Machine-learning estimates, not calculations

We ran ML-estimated DFT (r2SCAN) on Cr(i) diffusion in SiC [#216] (3C, 3+ charge state) and found that its migration barrier is 3.2 eV.

When the Ta(Zr)-Se(O) complex in monoclinic ZrO2 [#14] is calculated with estimated hybrid DFT (HSE06), the binding energy (positive if they attract) (between neutral defects) is 0.3 eV.

When Na on Hf's site next to interstitial H in monoclinic HfO2 [P21/c] is calculated with surrogate hybrid DFT (HSE06) (remark: shallow levels aren't counted), the transition level below conduction band (0/-2) is 4.29 eV.

We ran ML-estimated DFT (r2SCAN) on Se(i) diffusion in Si [#227] (diamond-cubic, neutral charge state) and found that its migration barrier is 1.42 eV.

We ran ML-predicted hybrid DFT (HSE06) on Ge on Si's site next to In on Si's site in beta-Si3N4 [P63/m] (remark: shallow levels aren't counted) and found that its transition level above valence band (-1/-3) is 5.06 eV.

When the v(As)-Sb(Ga) complex in zinc-blende GaAs [#216] is calculated with ML-estimated hybrid DFT (HSE06) (remark: shallow levels aren't counted), the transition level above valence band (+1/0) is 1 eV.

We ran surrogate hybrid DFT (HSE06) on the v(O)-As(O) complex in α-quartz SiO2 [#154] and found that its binding energy (positive if they attract) (Fermi level at the conduction band's bottom) is 1.04 eV.

When the W(Hf)-Sr(Hf) complex in ordered Hf0.5Zr0.5O2 [#7] (ordered arrangement of the alloy atoms) is calculated with ML-estimated hybrid DFT (HSE06), the binding energy (positive if they attract) (Sr_Hf(-2) + W_Hf(+2) → Sr_Hf–W_Hf(0)) is 0.94 eV.

We ran estimated DFT (r2SCAN) on I(i) diffusion in YOF [#166] (rhombohedral, 1+ charge state) and found that its migration barrier is 1.24 eV.

When the v(In)-W(Ga) complex in CuAu-I ordered In0.5Ga0.5As [#115] (ordered arrangement of the alloy atoms) is calculated with ML-hybrid DFT (HSE06), the binding energy (positive if they attract) (W_Ga(+2) + v_In(-1) → W_Ga–v_In(+1)) is 0.78 eV.

We ran ML-estimated hybrid DFT (HSE06) on the Si(O)-Cu(La) complex in hexagonal La2O3 [#164] and found that its binding energy (positive if they attract) (between neutral defects) is 5.2 eV.

We ran estimated DFT (r2SCAN) on vacancy-mediated sulfur diffusion on the fluorine sublattice in CaF2 [#225] (fluorite-type, neutral charge state) and found that its migration barrier is 1.55 eV.

We ran estimated hybrid DFT (HSE06) on the Na(i)-Mg(Zn) complex in B4 ZnO and found that its binding energy (positive if they attract) (Fermi level at the valence band's top) is 0 eV.

We ran ML-estimated hybrid DFT (HSE06) on the Mn(i)-Fe(Ge) complex in zinc-blende Si0.5Ge0.5 [#216] (ordered arrangement of the alloy atoms) (remark: shallow levels aren't counted) and found that its transition level above valence band (+1/0) is 0.82 eV.

We ran ML-estimated hybrid DFT (HSE06) on Ag on Sc's site next to interstitial K in cubic Sc2O3 [Ia-3] and found that its binding energy (positive if they attract) (Ag_Sc(0) + K_i(+1) → Ag_Sc–K_i(+1)) is 0.5 eV.

When Na on Ga's site next to interstitial O in zinc-blende GaSb [F-43m] is calculated with ML-estimated hybrid DFT (HSE06), the binding energy (positive if they attract) (between neutral defects) is 0.58 eV.

When the Cl(i)-K(Ga) complex in beta-Ga2O3 is calculated with ML-estimated hybrid DFT (HSE06), the binding energy (positive if they attract) (K_Ga(-1) + Cl_i(+1) → K_Ga–Cl_i(0)) is 1.27 eV.

We ran ML-hybrid DFT (HSE06) on the Cr(i)-B(Ge) complex in diamond-cubic Ge [#227] and found that its binding energy (positive if they attract) (B_Ge(-1) + Cr_i(+2) → B_Ge–Cr_i(+1)) is 0.63 eV.

We ran surrogate hybrid DFT (HSE06) on the Te(O)-Al(Sn) complex in alpha-SnO [#129] (remark: shallow levels aren't counted) and found that its transition level above valence band (+1/0) is 0.31 eV.

We ran estimated hybrid DFT (HSE06) on the Ca(Al)-As(N) complex in w-AlN (remark: shallow levels aren't counted) and found that its transition level above valence band (+2/+1) is 1.21 eV.

When the F(i)-Co(i) complex in wurtzite GaN [#186] is calculated with surrogate hybrid DFT (HSE06), the binding energy (positive if they attract) (between neutral defects) is 3.43 eV.

When the Cr(i)-Ge(Zn) complex in ZnGaInO4 [#10] (ordered arrangement of the alloy atoms) is calculated with ML-estimated hybrid DFT (HSE06) (remark: shallow levels aren't counted), the transition level above valence band (+5/+4) is 0.81 eV.

We ran estimated hybrid DFT (HSE06) on Na on B's site next to Na on B's site in cubic BAs [F-43m] (remark: shallow levels aren't counted) and found that its transition level above valence band (+1/0) is 0.09 eV.

We ran ML-predicted hybrid DFT (HSE06) on the v(Si)-Mn(Zr) complex in ZrSiO4 [#141] and found that its binding energy (positive if they attract) (Mn_Zr(-2) + v_Si(-4) → Mn_Zr–v_Si(-6)) is -2.2 eV.

We ran surrogate hybrid DFT (HSE06) on the N(i)-Mg(Sn) complex in rutile SnO2 [#136] and found that its binding energy (positive if they attract) (Mg_Sn(-2) + N_i(+1) → Mg_Sn–N_i(-1)) is 1.81 eV.

When interstitial vanadium diffusion in InP [#216] (zinc-blende, 5+ charge state) is calculated with ML-predicted DFT (r2SCAN), the migration barrier is 2.24 eV.

We ran surrogate hybrid DFT (HSE06) on the Ca(Al)-Ca(Al) complex in theta-Al2O3 and found that its binding energy (positive if they attract) (Ca_Al(-1) + Ca_Al(0) → Ca_Al–Ca_Al(-1)) is 0.3 eV.

We ran estimated hybrid DFT (HSE06) on the O(S)-B(W) complex in 2H-WS2 (remark: shallow levels aren't counted) and found that its transition level above valence band (-1/-2) is 0.65 eV.

When the Li(i)-Sn(Si) complex in Si2N2O [#36] is calculated with ML-hybrid DFT (HSE06), the binding energy (positive if they attract) (Sn_Si(-2) + Li_i(-1) → Sn_Si–Li_i(-3)) is -0.04 eV.

When the I(Te)-Cl(Te) complex in zinc-blende CdTe is calculated with estimated hybrid DFT (HSE06), the binding energy (positive if they attract) (between neutral defects) is -0.13 eV.

When Sb(i) diffusion in MoS2 [#194] (bulk 2H, 1- charge state) is calculated with estimated DFT (r2SCAN), the migration barrier is 1.01 eV.

When the In(Hf)-F(O) complex in HfSiO4 [#141] is calculated with ML-estimated hybrid DFT (HSE06), the binding energy (positive if they attract) (F_O(+1) + In_Hf(0) → F_O–In_Hf(+1)) is 0.37 eV.